{"formula": "bilayer MnI2", "xc": "ML-r2SCAN+rVV10", "remark": "this method failed a lab check", "separation energy per unit area [J/m²]": 0.198}
{"formula": "tetragonal Bi2 Ca1 O4", "sg": "#91", "case": "(110) face", "xc": "ML-r²SCAN", "surface formation energy [J/m²]": 0.40}
{"formula": "cubic Pd1 S1 Si1", "sg": "#198", "xc": "ML-HSE", "E_f [eV per atom]": -0.55}
{"formula": "MgAl2Se4 (0001) grown on zinc telluride (110)", "xc": "ML-r2SCAN+rVV10", "remark": "this method failed a lab check", "work of separation per unit area [J/m²]": 0.16}